Estimates, from a fitted model

# ML-estimated elastic constant C12 [GPa]; ML-estimated thermal conductivity [W/m·K]; ML-estimated Young's modulus [GPa]; ML-estimated highest zone-centre phonon frequency [cm-1]
Ta3Mn | 130, 19.9, 236, 261
Fe1.995Bi0.93Ca0.081Ni0.069Al1.9Si3O12 | 110, 3.33, 225, 1016
Cs7Hg2Cl11 | 8, 0.400, 13.4, 250
MnSi2 | 71, 10.3, 291, 482
Li0.9Zn0.1 | 12, 54, 13.0, 372
LiMg3Pd3F19 | 6.9, 2.99, 65, 651
InGe2Br8Cl3 | 6.3, 0.56, 14.7, 377
Be2Hg3Se5 | 43, 0.79, 58, 551
MoC [P-6m2] | 230, 143, 567, 618
Pt0.99Ir0.01 [Fm-3m] | 250, 60, 165, 191
Na2PtCl6 | 14, 1.19, 20.7, 348
Al0.25In0.75N | 110, 23.3, 179, 703
LuBr3 | 10, 1.48, 24.0, 209
Eu0.09Gd0.91 | 22, 4.12, 46.3, 120
Ba15Ti2Br18O10 | 23, 0.87, 38.2, 549
Cs5Al3F14 [P4/mnc] | 14, 1.31, 32.9, 646